Surrogate-model predictions

{"formula": "4H-SiC", "case": "pair made of bismuth replacing carbon and vanadium replacing carbon", "xc": "ML-estimated hybrid DFT (HSE06)", "remark": "shallow levels aren't counted", "(0/−1) acceptor level above the valence band [eV]": 2.71}
{"formula": "monoclinic HfO2", "case": "Si substituting for O adjacent to the Y-on-Hf substitution", "xc": "estimated HSE06", "binding energy of the pair in charge state +1 [eV]": 0.9}